Machine-learning estimates, not calculations

Formula	Symmetry	System	Functional	Remark	Result
monoclinic HfO2	-	Ta on Hf's site next to interstitial K	ML-HSE06	shallow levels aren't counted	transition level above valence band (+1/0) 4.81 eV
Ga2O3	-	As_Ga with a neighbouring V_Ga carrying total charge -3, β-phase	ML-predicted r2SCAN	-	diffusion barrier 2.62 eV
Si3N4	P63/m	migration of interstitial C, β-phase, charge 0	ML-predicted HSE06	-	long-range migration barrier 1.14 eV
tetragonal SrTiO3	-	F_i-F_i complex	surrogate HSE06	-	pair binding energy at total charge -2 0.18 eV
zinc-blende GaP	-	Be substituting for Ga next to a Ga vacancy	surrogate HSE06	-	binding energy at E_F = mid-gap -0.44 eV
CuAu-I ordered InGaAs2	P-4m2	nearest-neighbour pair of Ge occupying one Ga site and a single W atom replacing Ga, an ordered alloy	ML-HSE06	-	stabilization energy of the pair in Ge_Ga(+1) + W_Ga(+1) → Ge_Ga–W_Ga(+2) -0.27 eV
3C-SiC	-	Al on C's site next to As on C's site	ML-estimated HSE06	shallow levels aren't counted	+2/+1 thermodynamic level below the CBM 1.6 eV
α-quartz SiO2	-	C on O's site next to Zn on Si's site	ML-HSE06	shallow levels aren't counted	-2/-3 thermodynamic level (from VBM) 6.63 eV